Estimated by a model fitted to DFT

Formula  Method  Remark  Work of separation [J m⁻²]
Fd-3m LuRh2(111) on P6/mmm ZrB2(0001)  surrogate r2SCAN+rVV10  -  5.78
Cmcm YGe(010) on Fm-3m PrH2(110)  surrogate r2SCAN+rVV10  -  1.49
Fe(110) deposited on ZrIr<sub>3</sub>(111)  surrogate r2SCAN+rVV10  -  5.01
CdF<sub>2</sub>(111) deposited on ThO<sub>2</sub>(111)  surrogate r2SCAN+rVV10  -  1.94
δ-NbN(100) deposited on Ti<sub>2</sub>Se(100)  surrogate r2SCAN+rVV10  -  2.55
Im-3m Nb(100) on Pm-3m Ca3SnO(100)  surrogate r2SCAN+rVV10  this method failed a lab check: work of separation  1.53
TiN(100) deposited on SrGd<sub>2</sub>O<sub>4</sub>(100)  surrogate r2SCAN+rVV10  this method failed a lab check: work of separation  0.7
Ni<sub>3</sub>Si(111) deposited on YGa<sub>2</sub>(0001)  surrogate r2SCAN+rVV10  -  3.31
Ni<sub>3</sub>Sn<sub>4</sub>(001) deposited on LuMg(110)  surrogate r2SCAN+rVV10  -  2.59
Rh<sub>2</sub>P(100) deposited on Al(110)  surrogate r2SCAN+rVV10  -  5.24
TaSb<sub>2</sub>(20-1) deposited on GaSb(110)  surrogate r2SCAN+rVV10  this method failed a lab check: work of separation  0.71
LaRhO<sub>3</sub>(001) deposited on RbLaO<sub>2</sub>(10-14)  surrogate r2SCAN+rVV10  -  0.97
HoTl(100) deposited on RbTbSe<sub>2</sub>(10-14)  surrogate r2SCAN+rVV10  this method failed a lab check: work of separation  1.2
PtGe(001) deposited on SrNbO<sub>3</sub>(101)  surrogate r2SCAN+rVV10  -  1.65
Cu(100) deposited on Ti<sub>2</sub>AlN(0001)  surrogate r2SCAN+rVV10  -  4.56
Pm-3n W(111) on I41/amd GdVO4(100)  surrogate r2SCAN+rVV10  this method failed a lab check: work of separation  2.3
PaAs<sub>2</sub>(001) deposited on trigonal La<sub>2</sub>O<sub>3</sub>(0001)  surrogate r2SCAN+rVV10  this method failed a lab check: work of separation  1.45
Cu(110) deposited on BaSnO<sub>3</sub>(110)  surrogate r2SCAN+rVV10  this method failed a lab check: work of separation  1.62
I41/amd TiO2(112) on Pnma Sr2Sn(001)  surrogate r2SCAN+rVV10  -  1.1
LaCu<sub>2</sub>(10-11) deposited on TiRe(110)  surrogate r2SCAN+rVV10  -  3.2
TbAs(100) deposited on YRh<sub>2</sub>(100)  surrogate r2SCAN+rVV10  -  2.37
Fm-3m Cu(100) on P42/mnm TaO2(110)  surrogate r2SCAN+rVV10  -  1.55
LaPb<sub>3</sub>(110) deposited on Ir(100)  surrogate r2SCAN+rVV10  -  3.47
ScPt<sub>3</sub>(100) deposited on CuAl(001)  surrogate r2SCAN+rVV10  -  5.05